Surrogate-model predictions

{"formula": "θ-aluminum(III) oxide", "case": "pair made of a cobalt interstitial defect and indium on the aluminum site (Co_i–In_Al)", "xc": "ML-predicted DFT-HSE06", "binding energy of the complex ((In_Al–Co_i)^× from In_Al^× + Co_i^×, positive if bound) [eV]": 0.34}
{"formula": "C-type scandium sesquioxide", "case": "pair made of carbon on the scandium site and aluminum on the scandium site (CSc–AlSc)", "xc": "surrogate DFT-HSE06", "binding energy of the complex (neutral pair from neutral constituents, positive if bound) [eV]": 0.55}
{"formula": "ZnS", "sg": "F-43m", "case": "Se migration by the vacancy mechanism, zinc-blende, on S's site, paired with a vacancy of S, charge 0", "xc": "ML-estimated DFT-r2SCAN", "migration barrier [eV]": 2.68}
{"formula": "2H-moly disulfide", "sg": "P63/mmc, No. 194", "case": "pair made of titanium on the molybdenum site and beryllium on the molybdenum site (TiMo–BeMo)", "xc": "ML-predicted DFT-HSE06", "remark": "shallow levels aren't counted", "ε(2-/-) − Ev [eV]": 0.69}
{"formula": "diamond cubic elemental silicon", "sg": "Fd-3m, No. 227", "case": "pair made of a phosphorus substitutional and a gallium substitutional (PSi–GaSi)", "xc": "surrogate DFT-HSE06", "binding energy of the complex ((Ga_Si–P_Si)^× from Ga_Si′ + P_Si^•, positive if bound) [eV]": 0.78}
{"formula": "monoclinic zirconium(IV) oxide", "sg": "P21/c, No. 14", "case": "pair made of a manganese interstitial defect and chlorine on the oxygen site (Mn_i–Cl_O)", "xc": "ML-estimated DFT-HSE06", "remark": "shallow levels aren't counted", "ε(-/0) − Ev [eV]": 4.94}
{"formula": "wurtzite beryllium monoxide", "case": "I_i diffusion, q = +1", "xc": "ML-predicted DFT-HSE06", "migration barrier [eV]": 2.01}
{"formula": "GaAs", "sg": "F-43m", "case": "O migration by the interstitial mechanism, zinc-blende, charge 0", "xc": "estimated DFT-r2SCAN", "migration barrier [eV]": 1.9}
{"formula": "β-Ga2O3", "sg": "C2/m", "case": "Ge on Ga's site next to W on Ga's site", "xc": "surrogate DFT-HSE06", "binding energy of the complex (neutral pair from neutral constituents, positive if bound) [eV]": -0.05}
{"formula": "alpha-quartz silicon(IV) oxide", "case": "pair made of a silicon vacancy and potassium on the silicon site (VSi–KSi)", "xc": "ML-estimated DFT-HSE06", "remark": "shallow levels aren't counted", "ε(0/+) − Ev [eV]": 1.48}
{"formula": "zincblende aluminium arsenide", "case": "pair made of a hydrogen interstitial defect and a chromium interstitial defect (H_i–Cr_i)", "xc": "surrogate DFT-HSE06", "binding energy of the complex ((Cr_i–H_i)^•• from Cr_i^• + H_i^•, positive if bound) [eV]": -0.02}
{"formula": "diamond (carbon)", "case": "pair made of a nitrogen interstitial defect and an aluminum substitutional (N_i–Al_C)", "xc": "surrogate DFT-HSE06", "binding energy of the complex ((Al_C–N_i)′ from Al_C′ + N_i^×, positive if bound) [eV]": 0.69}